Surrogate-model predictions

Calculations on the nearest-neighbour pair of Mg substituting for Zr and Ca occupying one Zr site in monoclinic ZrO2 with surrogate HSE06 yield a neutral complex dissociation energy of 0.97 eV.
Calculations on an interstitial Mn atom adjacent to substitutional Be on the Y site in bixbyite Y2O3 with surrogate HSE06 yield a reaction energy gain for Be_Y(-1) + Mn_i(0) → Be_Y–Mn_i(-1) of 0.92 eV.
Calculations on N on C's site next to interstitial Ni in diamond (C) with ML-predicted HSE06 yield a binding energy of the pair in charge state -1 of 2.32 eV.
With ML-predicted HSE06, we obtain for the P_N-Si_N complex in beta-Si3N4 (P63/m) an energy gain upon P_N(0) + Si_N(-1) → P_N–Si_N(-1) of 0.36 eV.